{"compound": "KNbOBr4", "space_group": "C2", "system": "interstitial Cu", "method": "ML-r2SCAN with HSE06 band edges", "remark": "further charges may be stable", "(+1/0) CTL above the VBM [eV]": 2.25}
{"compound": "MgPNS2", "space_group": "P41, No. 76", "system": "P-on-N antisite", "method": "ML-HSE", "remark": "further charges may be stable", "(+1/0) CTL above the VBM [eV]": 0.92}